Rough figures, taken from calculations and perturbed at random

ferroelectric orthorhombic HfO2, pair made of a Ti-on-Hf substitution and a F-on-O substitution; approximate HSE06; (0/-1) acceptor level above the valence band 5.04 eV
rutile TiO2 [P42/mnm], Al on Ti's site; approximate HSE06 (remark: sensitive to the host's soft mode); (0/-1) acceptor level above the valence band 0.09 eV
4H-SiC [P63mc], pair made of a Ti-on-Si substitution and an O-on-C substitution; approximate HSE06; (+2/+1) double donor level above the valence band 1.83 eV
ZrHfO4 [Pc], pair made of the O vacancy and a C-on-O substitution, ordered alloy; approximate HSE06; (0/-2) transition level above the valence band 3.99 eV
w-AlN, pair made of a S-on-N substitution and a Ca-on-Al substitution; approximate HSE06 (remark: at or just beyond a band edge in HSE06); (0/-1) acceptor level above the valence band 6 eV
alpha-quartz GeO2, pair made of an Y-on-Ge substitution and a P-on-Ge substitution; approximate HSE06 (remark: the host may rearrange around P_Ge–Y_Ge(-2); at or just beyond a band edge in HSE06); (0/-2) transition level above the valence band 5.49 eV
zinc-blende GaP [F-43m], Si on Ga's site next to Te on P's site; approximate HSE06; (+2/0) transition level above the valence band 1.49 eV
BN [F-43m], pair made of a Mg-on-B substitution and a C-on-B substitution; approximate HSE06; (+1/0) donor level above the valence band -0.04 eV
alpha-Al2O3 [R-3c], C-on-O substitution; approximate HSE06; (-1/-2) double acceptor level above the valence band 5.4 eV
ZnGaInO4 [P2/m], pair made of the Ga vacancy and a Li-on-Zn substitution, ordered alloy; approximate HSE06 (remark: the host may rearrange around Li_Zn–v_Ga(+1); Li_Zn–v_Ga(0) can rearrange into a lower defect; Li_Zn–v_Ga can rearrange into a lower defect); (+1/0) donor level above the valence band 0.8 eV
diamond cubic Si [Fd-3m], In on Si's site next to interstitial C; approximate HSE06; (0/-1) acceptor level above the valence band 0.98 eV
wurtzite GaN [P63mc], interstitial H; approximate HSE06; (+1/-1) transition level above the valence band 2.59 eV
HfSiO4 [I41/amd], N on O's site next to Ti on Hf's site; approximate HSE06; (+2/+1) double donor level above the valence band 1.22 eV
diamond-cubic Ge, pair made of interstitial Li and a lattice vacancy; approximate HSE06 (remark: the atom fills the vacancy); (-1/-2) double acceptor level above the valence band 0.43 eV
zircon-type ZrSiO4, pair made of a F-on-O substitution and an Al-on-Si substitution; approximate HSE06; (+1/0) donor level above the valence band 0 eV
alpha-quartz SiO2 [P3221], C on O's site next to interstitial H; approximate HSE06 (remark: the host may rearrange around C_O–H_i(-3); C_O–H_i(-3) may not be converged; at or just beyond a band edge in HSE06); (-1/-3) transition level above the valence band 8.35 eV
MgO [Fm-3m], pair made of the Mg vacancy and a B-on-Mg substitution; approximate HSE06; (+2/+1) double donor level above the valence band 0.62 eV
cassiterite (SnO2), pair made of an In-on-Sn substitution and an Al-on-Sn substitution; approximate HSE06; (-1/-2) double acceptor level above the valence band 1.3 eV
C [Fd-3m], P on C's site next to Si on C's site; approximate HSE06; (+1/-1) transition level above the valence band 4.68 eV
fluorite CaF2, pair made of the F vacancy and an O-on-F substitution; approximate HSE06 (remark: the host may rearrange around O_F–v_F(+2)); (+2/+1) double donor level above the valence band 1.73 eV